Surrogate-model predictions

{"formula": "Pnma Fe3C(110) on Fm-3m ScSe(100)", "xc": "surrogate r²SCAN+rVV10", "work of separation [J m⁻²]": 2.1}
{"formula": "P2/c MgWO4(110) on P42/mnm RuIn3(101)", "xc": "surrogate r²SCAN+rVV10", "work of separation [J m⁻²]": 0.9}
{"formula": "hexagonal Nb3Te4(10-10) on tetragonal Ir3Si(001)", "xc": "surrogate r²SCAN+rVV10", "work of separation [J m⁻²]": 2.3}
{"formula": "hexagonal Co(10-10) on orthorhombic Cu2SnTe3(010)", "xc": "surrogate r²SCAN+rVV10", "work of separation [J m⁻²]": 1.6}
{"formula": "orthorhombic TlI(010) on orthorhombic YAlO3(110)", "xc": "surrogate r²SCAN+rVV10", "work of separation [J m⁻²]": 0.7}
{"formula": "tetragonal TaNi2(110) on orthorhombic CdP2(100)", "xc": "surrogate r²SCAN+rVV10", "remark": "this method failed a lab check: work of separation", "work of separation [J m⁻²]": 2}
{"formula": "rhombohedral RbLuO2(0001) on cubic CdSe(110)", "xc": "surrogate r²SCAN+rVV10", "work of separation [J m⁻²]": 0.3}
{"formula": "cubic Co2FeAl(100) on trigonal SnSe2(0001)", "xc": "surrogate r²SCAN+rVV10", "remark": "this method failed a lab check: work of separation", "work of separation [J m⁻²]": 2.8}
{"formula": "tetragonal Pb2ZrTiO6(100) [perovskite (110)] on tetragonal CdSnP2(110)", "xc": "surrogate r²SCAN+rVV10", "work of separation [J m⁻²]": 1}
{"formula": "hexagonal Pt2Ge(10-10) on cubic Mo3Ga(110)", "xc": "surrogate r²SCAN+rVV10", "work of separation [J m⁻²]": 4.7}
{"formula": "I4/mmm Gd2BiO2(101) on P4/mmm FePt(001)", "xc": "surrogate r²SCAN+rVV10", "work of separation [J m⁻²]": 2.4}
{"formula": "cubic LaMg(111) on hexagonal Si3N4(10-10)", "xc": "surrogate r²SCAN+rVV10", "remark": "this method failed a lab check: work of separation", "work of separation [J m⁻²]": 2.9}
{"formula": "tetragonal Hf5Te4(110) on rhombohedral Sr3V2O8(01-12)", "xc": "surrogate r²SCAN+rVV10", "remark": "this method failed a lab check: work of separation", "work of separation [J m⁻²]": 1.1}
{"formula": "Pm-3m BaZrO3(110) on P21/c HfO2(11-1)", "xc": "surrogate r²SCAN+rVV10", "work of separation [J m⁻²]": 2.1}
{"formula": "cubic Ni3Si(110) on hexagonal Nb3Se4(10-10)", "xc": "surrogate r²SCAN+rVV10", "work of separation [J m⁻²]": 2.3}
{"formula": "Cmcm LaRh(010) on Fm-3m TiN(100)", "xc": "surrogate r²SCAN+rVV10", "work of separation [J m⁻²]": 1.2}
{"formula": "cubic K(111) on cubic Nb3Pt(111)", "xc": "surrogate r²SCAN+rVV10", "work of separation [J m⁻²]": 1.2}
{"formula": "Pnma Ru2Si(001) on P-6m2 WC(10-10)", "xc": "surrogate r²SCAN+rVV10", "work of separation [J m⁻²]": 4.4}
{"formula": "P4/nmm Bi2OS2(001) on F-43m AlP(110)", "xc": "surrogate r²SCAN+rVV10", "work of separation [J m⁻²]": 0.8}
{"formula": "rhombohedral GeTe(11-20) on orthorhombic Sr2GeSe4(010)", "xc": "surrogate r²SCAN+rVV10", "work of separation [J m⁻²]": 0.5}
{"formula": "Ir(111) on N-terminated Ta2N(0001)", "xc": "surrogate r²SCAN+rVV10", "remark": "this method has passed no lab check, and failed one on pairs that react", "work of separation [J m⁻²]": 2.9}
{"formula": "Pnma NiGe(001) on R-3m PdCoO2(01-15)", "xc": "surrogate r²SCAN+rVV10", "work of separation [J m⁻²]": 2.9}
{"formula": "cubic BaMoO3(110) on rhombohedral RbErS2(10-14)", "xc": "surrogate r²SCAN+rVV10", "remark": "this method failed a lab check: work of separation", "work of separation [J m⁻²]": 0.9}
{"formula": "cubic BaNbO3(110) on rhombohedral Ni3S2(21-31)", "xc": "surrogate r²SCAN+rVV10", "work of separation [J m⁻²]": 1.4}
{"formula": "hexagonal ZrTe(10-10) on cubic YPd3(100)", "xc": "surrogate r²SCAN+rVV10", "work of separation [J m⁻²]": 1.8}
{"formula": "orthorhombic WP2(021) on hexagonal TaB2(10-11)", "xc": "surrogate r²SCAN+rVV10", "work of separation [J m⁻²]": 1.6}
{"formula": "tetragonal Na4OI2(001) on rhombohedral BaNiF6(10-10)", "xc": "surrogate r²SCAN+rVV10", "work of separation [J m⁻²]": 0.5}
{"formula": "cubic BaSnO3(110) on monoclinic AlWO4(20-1)", "xc": "surrogate r²SCAN+rVV10", "work of separation [J m⁻²]": 0.8}
{"formula": "cubic Mo3Ge(111) on orthorhombic Ca3SiO(110)", "xc": "surrogate r²SCAN+rVV10", "remark": "this method failed a lab check: work of separation", "work of separation [J m⁻²]": 2}
{"formula": "I-4 Cu2ZnSnS4(001) on Pnma NaMgF3(101)", "xc": "surrogate r²SCAN+rVV10", "work of separation [J m⁻²]": 0.8}
{"formula": "cubic ScPt3(100) on tetragonal LaCuOS(102)", "xc": "surrogate r²SCAN+rVV10", "remark": "this method failed a lab check: work of separation", "work of separation [J m⁻²]": 1.8}
{"formula": "tetragonal CoPt(101) on orthorhombic Pt2Ge3(201)", "xc": "surrogate r²SCAN+rVV10", "work of separation [J m⁻²]": 3.1}